Hg migration by the interstitial mechanism in SnHg4Ge3As2P6 (C2) (charge: 2, path: the easiest) was studied in ML-r2SCAN on a learned potential's paths, where its migration barrier equals 0.55 eV.
Within ML-HSE06, tetragonal Ca2Mg2O12Sn3Th (I-42d) is found to have a predicted VBM–CBM gap of 4.61 eV.
Within ML-PBEsol+U, Dy5Re2O12 (C2/m) is found to have an εs of 16.7.
Within ML-r²SCAN, an orthorhombic AlCs2CuLi2S4(001) slab (Ibam) is found to have an E_vac − E_VBM of 1.77 eV.
Within ML-HSE06+SOC, In0.1875Al0.4375Ga0.375As/Ga0.1875Al0.8125As on GaAs(001) (remark: this method failed a lab check) is found to have a conduction-band offset (second layer minus the first layer) of -0.03 eV.
A neutral sulfur-site vacancy in orthorhombic Cu8K16P3STe8 (Amm2) (S-rich conditions) was studied in ML-r2SCAN+rVV10, where its formation enthalpy equals 4.23 eV.
Within ML-r2SCAN, quasi-harmonic to first order, monoclinic Dy7Sb4 (C2/m) is found to have a r²SCAN orientation-averaged coefficient of linear thermal expansion at 300 K of 11.2 10⁻⁶/K.
orthorhombic AlAsSc2 (Cmcm) was studied in ML-PBEsol, where its room-temperature resistivity equals 41.1 μΩ cm.
Within ML-r²SCAN, rhombohedral P2Pt7Sr3 (R-3m) is found to have a G-modulus of 52 GPa.
Within ML-r2SCAN, over all directions, hexagonal Ba2O8Pb3 (P63cm) is found to have an effective mass of electrons of 0.40 m0.
Gd2BiO2(101)/MgO(100) was studied in ML-r2SCAN+rVV10 (remark: this method failed a lab check), where its work of separation equals 0.74 J m-2.
the NaCl(110)/Al4C3(0001) interface was studied in ML-r2SCAN+rVV10 with HSE06 band edges, where its valence-band offset (film minus the substrate) equals -3.47 eV.